SrTi5O11 [P21/c], neutral O vacancy, O-rich
functional: ML-r2SCAN meta-GGA
E$_{form}$: 5.08 eV

amorphous SiYAlON (20.3 at.% Si, 16.1 at.% Y, 1.9 at.% Al, 50 at.% O and 11.7 at.% N)
functional: ML-HSE06 hybrid DFT
remark: a learned potential made the glass
predicted electronic band gap taking tail states into account: 4.70 eV

Ir$_{5}$AgNi$_{3}$Be$_{2}$Y$_{6}$ [P4/mmm]
functional: ML-r2SCAN+rVV10
modulus of rigidity: 53 GPa

LiSr$_{2}$CuP$_{2}$ (lithium strontium copper phosphide) [P$\bar{6}$m2]
functional: ML-r2SCAN meta-GGA
m$_{h}$: 0.32 m_e

Ru$_{2}$Al$_{3}$Sr$_{3}$Na$_{7}$O$_{17}$ [P$\bar{4}$]
functional: ML-HSE06 hybrid DFT
remark: without LO-TO splitting
maximum zone-center phonon frequency (no LO-TO splitting): 875 cm^-1

Ti$_{3}$Sn$_{7}$O$_{20}$ (titanium tin oxide) [Cmmm]
functional: ML-r2SCAN meta-GGA
high-frequency dielectric constant ε$_{∞}$ (r2SCAN): 4.77

ordered Ge$_{3}$Bi$_{2}$Se$_{1.5}$S$_{7.5}$ [P222$_{1}$]
functional: ML-HSE06 hybrid DFT
predicted bandgap energy: 2.38 eV

amorphous magnesium aluminum silicon oxide (Mg$_{0.77}$Al$_{0.14}$Si$_{0.09}$O$_{1.16}$)
functional: ML-r2SCAN meta-GGA
remark: a learned potential made the glass
E$_{form}$: -2.86 eV/atom

TiLaBa$_{2}$SbO$_{8}$ [Pnma]
functional: ML-r2SCAN meta-GGA
m$_{h}$: 3.9 m_e

fcc Rh, dilute limit of Ag doping
functional: ML-r2SCAN meta-GGA
enthalpy of solution from the pure element: 1.13 eV

Mg$_{2}$Rh$_{3}$Y$_{3}$B$_{4}$ (magnesium rhodium yttrium boride) [Pm]
functional: ML-r2SCAN meta-GGA
predicted bandgap energy: 0.00 eV

HfF2 [P63/mmc]
functional: ML-HSE06 hybrid DFT
predicted bandgap energy: 1.91 eV